Properties predicted by machine learning for known or invented materials (not simulated directly)

β-Al0.5In0.25Ga1.25O3/β-Al1.5In0.25Ga0.25O3 heterostructure, strained to β-Al1.5In0.25Ga0.25O3 (−201)
functional: an ML model of a dielectric-dependent hybrid+SOC
remark: this method failed a lab check
VBM of the first layer relative to the second layer: 0.3 eV

β-Ga2O3/β-AlGaO3 heterostructure, strained to β-Al1.25Ga0.75O3 (001)
functional: an ML model of a dielectric-dependent hybrid+SOC
remark: this method failed a lab check
VBM of the first layer relative to the second layer: 0.1 eV

LaInO3/BaxSr1−xZrO3 (x = 0.5) heterostructure, strained to NdGaO3 (001)
functional: an ML model of a dielectric-dependent hybrid+SOC
remark: this method failed a lab check
VBM of the first layer relative to the second layer: 0.7 eV

CaZrO3/Ba0.5Pb0.5Sn0.5Ti0.5O3 heterostructure, strained to PrScO3 (001)
functional: an ML model of a dielectric-dependent hybrid+SOC
remark: this method failed a lab check
VBM of the first layer relative to the second layer: -0.8 eV

SrZrO3/YInO3 heterostructure, strained to KSbO3 (001)
functional: an ML model of a dielectric-dependent hybrid+SOC
remark: this method failed a lab check
VBM of the first layer relative to the second layer: -0.7 eV

KTaxNb1−xO3 (x = 0.5)/LiTaO3 heterostructure, strained to SrZr0.25Ti0.75O3 (001)
functional: an ML model of a dielectric-dependent hybrid+SOC
remark: this method failed a lab check
VBM of the first layer relative to the second layer: 0.1 eV

BiScO3/K0.5Na0.5Ta0.5Nb0.5O3 heterostructure, strained to SrHf0.5Sn0.5O3 (001)
functional: an ML model of a dielectric-dependent hybrid+SOC
remark: this method failed a lab check
VBM of the first layer relative to the second layer: 0.5 eV

SrHfO3/BiInO3 on SrTiO3(001)
functional: an ML model of a dielectric-dependent hybrid+SOC
remark: this method failed a lab check
VBM of the first layer relative to the second layer: -1.3 eV

β-Ga2O3/β-(AlxGa1−x)2O3 (x = 0.75) heterostructure, strained to β-Al0.5In0.5GaO3 (−201)
functional: an ML model of a dielectric-dependent hybrid+SOC
remark: this method failed a lab check
VBM of the first layer relative to the second layer: 0.3 eV

KTaO3/SrxPb1−xSnO3 (x = 0.5) heterostructure, strained to KTaO3 (001)
functional: an ML model of a dielectric-dependent hybrid+SOC
remark: this method failed a lab check
VBM of the first layer relative to the second layer: -0.6 eV

β-Ga2O3/β-AlxIn1−xGaO3 (x = 0.5) heterostructure, strained to β-Al1.25Ga0.75O3 (001)
functional: an ML model of a dielectric-dependent hybrid+SOC
remark: this method failed a lab check
VBM of the first layer relative to the second layer: -0.3 eV

PbHfO3/SrTiO3 on KNbO3(001)
functional: an ML model of a dielectric-dependent hybrid+SOC
remark: this method failed a lab check
VBM of the first layer relative to the second layer: 0.5 eV

β-Al1.5In0.25Ga0.25O3/β-Al1.25Ga0.75O3 on β-AlGaO3(−201)
functional: an ML model of a dielectric-dependent hybrid+SOC
remark: this method failed a lab check
VBM of the first layer relative to the second layer: 0.2 eV

K0.5Na0.5Ta0.75Nb0.25O3/NaTa0.5Sb0.5O3 on SrZrO3(001)
functional: an ML model of a dielectric-dependent hybrid+SOC
remark: this method failed a lab check
VBM of the first layer relative to the second layer: 0.4 eV

K0.5Na0.5NbO3/SrSnO3 on BiAl0.5Y0.5O3(001)
functional: an ML model of a dielectric-dependent hybrid+SOC
remark: this method failed a lab check
VBM of the first layer relative to the second layer: 0.7 eV

SrxPb1−xTiO3 (x = 0.5)/BaxCa1−xHfO3 (x = 0.5) heterostructure, strained to KTaO3 (001)
functional: an ML model of a dielectric-dependent hybrid+SOC
remark: this method failed a lab check
VBM of the first layer relative to the second layer: 1.4 eV

NaNbO3/SrSnO3 on SrZrO3(001)
functional: an ML model of a dielectric-dependent hybrid+SOC
remark: this method failed a lab check
VBM of the first layer relative to the second layer: 0.8 eV

Ba0.5Pb0.5Hf0.25Ge0.75O3/KVO3 heterostructure, strained to SrTiO3 (001)
functional: an ML model of a dielectric-dependent hybrid+SOC
remark: this method failed a lab check
VBM of the first layer relative to the second layer: 0.7 eV

BiInO3/BaxPb1−xZrO3 (x = 0.5) heterostructure, strained to SrHf0.75Ti0.25O3 (001)
functional: an ML model of a dielectric-dependent hybrid+SOC
remark: this method failed a lab check
VBM of the first layer relative to the second layer: 0.2 eV

BiScO3/Ba0.5Sr0.5ZrO3 on BaSnO3(001)
functional: an ML model of a dielectric-dependent hybrid+SOC
remark: this method failed a lab check
VBM of the first layer relative to the second layer: 1.1 eV

LaAlxSc1−xO3 (x = 0.5)/BaSnO3 heterostructure, strained to AgSbO3 (001)
functional: an ML model of a dielectric-dependent hybrid+SOC
remark: this method failed a lab check
VBM of the first layer relative to the second layer: 0.7 eV

PbTiO3/NaTaS3 heterostructure, strained to LaAl0.25In0.75O3 (001)
functional: an ML model of a dielectric-dependent hybrid+SOC
remark: this method failed a lab check
VBM of the first layer relative to the second layer: 0.9 eV

BaxPb1−xTiO3 (x = 0.5)/NaTaO3 heterostructure, strained to LaScO3 (001)
functional: an ML model of a dielectric-dependent hybrid+SOC
remark: this method failed a lab check
VBM of the first layer relative to the second layer: 0.8 eV

β-(InxGa1−x)2O3 (x = 0.125)/β-(AlxGa1−x)2O3 (x = 0.75) heterostructure, strained to β-Al0.25Ga1.75O3 (001)
functional: an ML model of a dielectric-dependent hybrid+SOC
remark: this method failed a lab check
VBM of the first layer relative to the second layer: 0.3 eV